Surrogate-model predictions

IrO2(101) [P42/mnm]/CuI(10-10) [P63mc] was studied in ML-predicted r2SCAN+rVV10 (remark: this method failed a lab check: work of separation), where its work of separation W_sep equals 0.75 J/m².

TaP(101) [I41md]/CoSn2(100) [I4/mcm] was studied in ML-predicted r2SCAN+rVV10, where its work of separation W_sep equals 1.91 J/m².

P63/mmc Zn(0001) on P63mc CdBr2(0001) [4H polytype] was studied in ML-predicted r2SCAN+rVV10 (remark: this method failed a lab check: work of separation), where its work of separation W_sep equals 0.28 J/m².

Within ML-predicted r2SCAN+rVV10, Ga2AsP(001) [P-4m2] [zincblende (100)]/MgIn2S4(100) [Fd-3m] is found to have a work of separation W_sep of 0.94 J/m².

Within ML-predicted r2SCAN+rVV10, Pb(110) [Fm-3m]/Nb(100) [Im-3m] is found to have a work of separation W_sep of 2.49 J/m².

P63/mmc Be(0001) on P63/m Si3N4(10-10) was studied in ML-predicted r2SCAN+rVV10 (remark: this method failed a lab check: work of separation), where its work of separation W_sep equals 2.24 J/m².

HfO2(001) [P42/nmc]/KI(100) [Fm-3m] was studied in ML-predicted r2SCAN+rVV10, where its work of separation W_sep equals 0.41 J/m².

BaSiF6(10-10) [R-3m]/BeS(100) [F-43m] was studied in ML-predicted r2SCAN+rVV10, where its work of separation W_sep equals 0.57 J/m².

RuB2(110) [Pmmn]/ZrO2(111) [Fm-3m] was studied in ML-predicted r2SCAN+rVV10 (remark: this method failed a lab check: work of separation), where its work of separation W_sep equals 1.3 J/m².

Within ML-predicted r2SCAN+rVV10, ZnAl2O4(001) (spinel type) covered by Pd(001) (remark: this method failed a lab check: a work of adhesion's change between two substrates) is found to have a work of separation W_sep of 1.2 J/m².

Sn(100) [I41/amd]/BaSiF6(11-20) [R-3m] was studied in ML-predicted r2SCAN+rVV10 (remark: this method failed a lab check: work of separation), where its work of separation W_sep equals 0.27 J/m².

Within ML-predicted r2SCAN+rVV10, Mo2GaC(10-12) [P63/mmc]/SrPd2(110) [Fd-3m] is found to have a work of separation W_sep of 2.69 J/m².

Within ML-predicted r2SCAN+rVV10, Bi(0001) [R-3m]/ZrCl2(0001) [R3m] (remark: this method failed a lab check: work of separation) is found to have a work of separation W_sep of 0.22 J/m².

Within ML-predicted r2SCAN+rVV10, ZrGe2(010) [Cmcm]/TiGa3(101) [I4/mmm] is found to have a work of separation W_sep of 2.7 J/m².

Ta(110) on Ta2O5(111) (B-type pentoxide structure) was studied in ML-predicted r2SCAN+rVV10 (remark: this method failed a lab check: a work of adhesion's change between two substrates), where its work of separation W_sep equals 2.27 J/m².

Within ML-predicted r2SCAN+rVV10, LuMg(100) [Pm-3m]/ZnSnAs2(100) [I-42d] (remark: this method failed a lab check: work of separation) is found to have a work of separation W_sep of 2.9 J/m².